Learned estimates of DFT results for real and hypothetical materials (not simulated directly)

La4CaAg (P4/mmm, tetragonal) by ML-r2SCAN => plasma frequency along the direction where it is lowest 2.17 eV
Mg2MnSbO6 (P21/m, monoclinic) by ML-r2SCAN+U => C44 87.9 GPa
Sc5SiAu2 (P-4m2, tetragonal) by ML-r2SCAN => imaginary part of the dielectric constant due to interband transitions at 2 eV 15.2
Na2SnPuSe4 (C2) by ML-r2SCAN+rVV10 => predicted minimum direct energy gap 0.25 eV
Fe3CoSi2Ni16 (R3, rhombohedral) by ML-r2SCAN => reflectance at a wavelength of 650 nm 66.3 %
Rb3Ag4F9 (P-1, triclinic) by ML-r2SCAN+rVV10 => maximum plasma frequency 1.51 eV
Y2Cu2S2TeSe (P4mm) by ML-r2SCAN => characteristic Debye temperature Θ 295 K
Al4WSe5 (P21, monoclinic) by ML-r2SCAN => magnetic moment per atom 0.000 Bohr magnetons per atom